Q: What does ML-r²SCAN give for RhTi₈Cu₂ (C2/m, monoclinic)?
A: The bandgap calculated with spin–orbit coupling (SOC) is 0.00 eV.

Q: What does ML-r²SCAN give for HfIrAgGa (F-43m, cubic)?
A: The bandgap calculated with spin–orbit coupling (SOC) is 0.00 eV.